crystal  space group  theory  ΔH<sub>f</sub> [eV per atom]
Ca3LaGaRh3O14  I-4  ML-r²SCAN  -2.0